Neural-network predictions for possibly hypothetical materials (not first-principles results)

Ba1 Nb1 O6 V1 (P312, #149) was studied in ML-r2SCAN, where its mh equals 1.73 m_e.
Within ML-r2SCAN, Ca4 O6 Zr1 (R-3c, #167) is found to have a mh of 2.80 m_e.
Within ML-r²SCAN+rVV10, Ag2 In2 S3 Te1 (C2, #5) is found to have a mh of 0.72 m_e.
Bi1 Cl6 F1 Na4 (P-1, #2) was studied in ML-r²SCAN+U+rVV10, where its mh equals 3.8 m_e.
Cu1 O12 Ra4 W2 Y1 (P4/mmm, #123) was studied in ML-r2SCAN, where its mh equals 1.91 m_e.
Gd2 Ir1 O9 Sr3 (P-3m1, #164) was studied in ML-r2SCAN, where its mh equals 2.40 m_e.
C5H14Cl2N2O3Pt (P-1, #2) was studied in ML-r²SCAN+rVV10, where its mh equals 15.2 m_e.
Within ML-r2SCAN, NaCl (sodium chloride) (Fm-3m, #225) is found to have a mh of 2.65 m_e.
Within ML-r²SCAN+rVV10, averaged at 300 K, B3 La1 O11 Sr3 Zr1 (P3, #143) is found to have a direction-averaged hole mass of 3.9 m_e.
Within ML-r²SCAN+U, TbFeNiMo2O9 (P1) is found to have a mh of 17.2 m_e.
Within ML-r²SCAN+rVV10, Ag3Si5As6 (P-4m2) is found to have a mh of 0.50 m_e.
Within ML-r2SCAN, As1 Cs1 Si1 Te1 (C2/c, #15) is found to have a mh of 1.14 m_e.